Estimates, from a fitted model

Columns: ML-estimated volume per atom [Å³ per atom]; ML-estimated highest optical phonon frequency [cm⁻¹]; ML-estimated heat conductivity [W/(cm K)]; ML-estimated melting point [K]
SmTeV | 23.9 220 0.033 1860
Li2AlSi3HO9 | 11.45 1583 0.033 1284
Cu0.95Ag0.05SbS2 | 20.8 339 0.013 817
CdS0.33O0.67 (P63mc, No. 186) | 18.37 470 0.074 1579
SrLaMgNbO6 (Pc, No. 7) | 12.70 791 0.021 2231
InCl3 | 26.5 309 0.017 681
Cu2As9P3O9Cl2 | 19.10 924 0.024 794
Ce2PO2 | 18.68 427 0.030 2267
SnFeB0.4Ni1.6 | 12.93 468 0.15 1270
Sr2LiMg3O6 | 12.27 644 0.033 1979
RbAl3Se2O6F6 | 13.54 892 0.021 986
RhAsH4C5NO3 | 12.51 3245 0.024 580
Co5Ga2Te9O26 | 13.97 793 0.016 1114
SrSb2Pb5O11 | 15.77 695 0.010 1314
AgAu2F12 | 13.97 640 0.016 440
P21 Li2C6I2BrCl | 21.1 1674 0.019 705
CdTe8Mo6 | 25.4 275 0.018 1265
CuCAs2H8N2O5 | 10.04 3002 0.016 569
TeCuH8C2OCl6 (P21/c, No. 14) | 15.81 2835 0.009 376
Cd3GaN | 18.02 347 0.064 775
Co2AgAu | 14.20 235 0.43 1283
Zn0.8In0.2 | 17.00 182 0.78 589
NaH2SeNO3 | 12.17 2272 0.012 586
RhTa4S8 | 17.78 426 0.034 1681
CsGe4O2N2H3S | 17.67 1910 0.014 733
TeMnBr6O3F6 | 21.1 871 0.010 401
NaHg2AsO4 | 15.59 790 0.013 867
Ca5B4PdO9F6 | 12.04 1322 0.030 1344
KNdH2Mo2O9 | 14.18 1641 0.016 1082
KNiBr3 | 27.5 248 0.010 907
CeH14Br3O7 | 11.85 3382 0.016 547
Li3ZrBiF10 | 11.88 563 0.012 973